# Machine-learning estimates for materials that may not exist

[ML-DFT-r2SCAN] TaRh3 (Pm-3m): interband contribution to ε2 at 5 eV = 10.1
[ML-DFT-r2SCAN] LaPt6Al4 (P-6m2): longitudinal sound velocity = 4.42 km s⁻¹
[ML-DFT-r2SCAN] orthorhombic Cu5OsSc6 (Immm): shear wave velocity = 2.67 km s⁻¹
[ML-DFT-r2SCAN] orthorhombic SnNa2Cl4 (Fmm2): r²SCAN energy gap without spin-orbit interaction = 2.93 eV
[ML-DFT-r2SCAN] tetragonal Ga3RuRh2 (P4/mmm): reflectivity (550 nm) = 45.7 %
[ML-DFT-r2SCAN] monoclinic C8PdZn2 (C2/m): mean acoustic wave velocity = 3.80 km s⁻¹
[ML-DFT-r2SCAN] trigonal IrCsTeO6 (P312): in-plane (ab) electron effective mass = 10.0 m₀
[ML-r²SCAN + SOC] cubic Ca4As6O19 (I23): VB spin splitting = 0.00 meV